Estimated by a model fitted to DFT

formula & functional & work of separation [J m-2] \\
\hline
orthorhombic BaGeO₃(001) deposited on orthorhombic Sr₃P₄(010) & estimated r2SCAN+rVV10 & 0.65 \\
tetragonal Na₂HgO₂(001) deposited on zinc-blende BeTe(110) & estimated r2SCAN+rVV10 & 0.24 \\